Output of a DFT surrogate for known or invented materials:

Within ML-DFT-r2SCAN, ScPtZn2 (C2) is found to have a formation enthalpy of -0.7 eV per atom.
Within ML-DFT-r2SCAN, orthorhombic C3CaCrTm2 (Cmcm, orthorhombic) is found to have a formation enthalpy of -0.3 eV per atom.
Within ML-DFT-r2SCAN, triclinic B28In2Sc (P1, triclinic) is found to have a formation enthalpy of -0.1 eV per atom.
Within ML-HSEsol, tetragonal Ga3GeMgP5 (I-42d, tetragonal) is found to have a formation enthalpy of -0.5 eV per atom.
Within ML-DFT-r2SCAN, rhombohedral AlAsBa2Pd6 (R-3m, rhombohedral) is found to have a formation enthalpy of -0.7 eV per atom.
Within ML-DFT-r2SCAN, monoclinic Lu4Si2Y3 (P2/m, monoclinic) is found to have a formation enthalpy of -0.4 eV per atom.
Within ML-r2SCAN+rVV10, tetragonal MgNa2S4Si (I-42m, tetragonal) is found to have a formation enthalpy of -1.3 eV per atom.
monoclinic LiMo4V (C2/m, monoclinic) was studied in ML-DFT-r2SCAN, where its formation enthalpy equals 0.1 eV per atom.
rhombohedral GaIr3La2 (R-3m, rhombohedral) was studied in ML-DFT-PBEsol, where its formation enthalpy equals -0.7 eV per atom.
Within ML-r2SCANh, Ba7PMo8O32 (P1) is found to have a formation enthalpy of -2.6 eV per atom.
tetragonal Cu4O5 (I-42m, tetragonal) was studied in ML-r2SCAN+rVV10, where its formation enthalpy equals -0.6 eV per atom.
triclinic K2Na2O4Th (P-1, triclinic) was studied in ML-DFT-r2SCAN, where its formation enthalpy equals -2.3 eV per atom.
Within ML-DFT-r2SCAN, NaZn2AlO4 (Pmn21) is found to have a formation enthalpy of -2.2 eV per atom.
W2CoPt3 (Pmmm) was studied in ML-DFT-r2SCAN, where its formation enthalpy equals -0.2 eV per atom.
tetragonal InTi2Zn (P4/mmm, tetragonal) was studied in ML-DFT-r2SCAN, where its formation enthalpy equals -0.3 eV per atom.
Sc3BiSb5AsPb6O24 (Imm2) was studied in ML-DFT-r2SCAN, where its formation enthalpy equals -1.9 eV per atom.
orthorhombic In2Ni3O12Si3 (Pnma, orthorhombic) was studied in ML-DFT-r2SCAN, where its formation enthalpy equals -2.2 eV per atom.
triclinic CuMn2Zr3 (P-1, triclinic) was studied in ML-DFT-r2SCAN, where its formation enthalpy equals 0.0 eV per atom.
Within ML-DFT-r2SCAN, rhombohedral GaRu3Sc2 (R-3m, rhombohedral) is found to have a formation enthalpy of -0.5 eV per atom.
orthorhombic Ca4SiSnTe4 (Pmn2_1, orthorhombic) was studied in ML-DFT-r2SCAN, where its formation enthalpy equals -1.4 eV per atom.
Fe4GeSi (P3m1) was studied in ML-DFT-r2SCAN, where its formation enthalpy equals -0.1 eV per atom.
trigonal Au4Ir9Mn3Ni16 (P-3m1, trigonal) was studied in ML-DFT-r2SCAN, where its formation enthalpy equals 0.0 eV per atom.
Within ML-DFT-r2SCAN, tetragonal Pt6Rh2Zn (P4_2/mnm, tetragonal) is found to have a formation enthalpy of -0.2 eV per atom.
monoclinic BrCl3I2Rb6 (C2/m, monoclinic) was studied in ML-r2SCAN+rVV10, where its formation enthalpy equals -2.0 eV per atom.
NaVSe2 (P2/c) was studied in ML-DFT-r2SCAN, where its formation enthalpy equals -1.2 eV per atom.
trigonal Al3B18Ba2Mg9O9 (P3m1, trigonal) was studied in ML-DFT-r2SCAN, where its formation enthalpy equals -1.5 eV per atom.
Within ML-r2SCANh, hexagonal S8Ta4Th (P6_3/mmc, hexagonal) is found to have a formation enthalpy of -1.6 eV per atom.
Within ML-DFT-r2SCAN, NaZnSb (Pnma) is found to have a formation enthalpy of -0.4 eV per atom.
monoclinic Ag3CuGe2Hg2S8 (P2_1, monoclinic) was studied in ML-DFT-HSE06, where its formation enthalpy equals -0.3 eV per atom.
Within ML-r2SCAN+rVV10, monoclinic SSe (C2/m, monoclinic) is found to have a formation enthalpy of 0.1 eV per atom.
KNa3La4I12Cl4 (P-1) was studied in ML-r2SCAN+rVV10, where its formation enthalpy equals -1.9 eV per atom.
Within ML-DFT-r2SCAN, Sr3CrSn2Ir3 (Pnma) is found to have a formation enthalpy of -0.4 eV per atom.